Rough figures, taken from calculations and perturbed at random.

This section concerns the lanthanum-tungsten pair (La_Hf–W_Hf) in ordered Hf0.5Zr0.5O2 (Pc, alloy in an ordered configuration), whose pairing energy (neutral defects, energy cost of separating the pair) in approximate HSE06 is about 2.94 eV.
The short answer is that the approximate HSE06 pairing energy (neutral defects, energy cost of separating the pair) for the gold-bismuth pair (Au_Si–Bi_Si) in Si is 1.18 eV.
Method: approximate HSE06; property: pairing energy (neutral defects, energy cost of separating the pair); structure: the yttrium-vacancy pair (Y_La–Vac_La) in hexagonal La2O3 (P-3m1) (remark: the host may rearrange around Y_La–v_La(0); the host may rearrange around v_La(0)); value: about 0.6 eV.
With exchange and correlation described by approximate HSE06, the pairing energy (neutral defects, energy cost of separating the pair) for Y on La's site next to a vacancy of La in hexagonal La2O3 (P-3m1) (remark: the host may rearrange around Y_La–v_La(0); the host may rearrange around v_La(0)) is about 0.01 eV.
For reference, the approximate HSE06 pairing energy (neutral defects, energy cost of separating the pair) for the lanthanum-tungsten pair (La_Hf–W_Hf) in m-HfO2 is about 2.55 eV.
